Output of a DFT surrogate for materials that may not exist (not simulated directly).

[ML-r2SCAN+rVV10 with HSE06 band edges] SrO-terminated SrTiO3(001) (cubic perovskite structure)–Ir(111) interface: Schottky barrier Φ_n = 1.8 eV
[ML-r2SCAN+rVV10 with HSE06 band edges] NaTaO3(010) (orthorhombic perovskite structure)–Cu3Au(111) interface: Schottky barrier Φ_n = 0.7 eV
[ML-r2SCAN+rVV10 with HSE06 band edges] Cd(0001) on ZrO2(001) (baddeleyite structure): Schottky barrier Φ_n = 0.9 eV
[ML-r2SCAN+rVV10 with HSE06 band edges] LiGaO2(010) (β-NaFeO2 structure)–Na(110) interface: Schottky barrier Φ_n = 0.8 eV